Neural-network predictions:

## LaPd3Be2 [P6/mmm]
ML-DFT-r2SCAN results
ε_2 at 633 nm: 14.5

## LaRhGeN [P4/nmm], neutral Rh vacancy, Rh-rich
ML-DFT-r2SCAN results
change in total magnetization: 0.01 μ_B

## PdRh2Si3 [No. 189]
ML-DFT-r2SCAN results
ΔH_f (incl. SOC): -0.65 eV atom⁻¹

## Mg2Ge(110) [Fm-3m] on Ge(100) [Fd-3m]
ML-r²SCAN+rVV10 with HSE06 band edges results
conduction band offset ΔE_c (positive if lower in Ge): -0.49 eV